BaGeTeO₆ in #149, point defect Ni_{Ge} by ML-DD-RSH-CAM (remark: further charges may be stable) -> acceptor ionization energy (0/-) 3.31 eV
Hf3PtW6O24 in P63/mmc, at 300 K by ML-DFT (r2SCAN) -> isotopically pure lattice thermal conductivity 1.64 W m⁻¹ K⁻¹
CdHgAsI in #33 by ML-r2SCAN+rVV10 -> bulk modulus B 23.6 GPa
RhOs₃AlBeTi₄ in #47 by ML-DFT (r2SCAN) -> bulk modulus B 223 GPa